Surrogate-model predictions

estimated HSE06 predicts that the Au_Si-Zr_Si complex in diamond cubic Si (space group Fd-3m) (remark: shallow levels aren't counted) has a position of the +1/0 level above the VBM of 0.23 eV.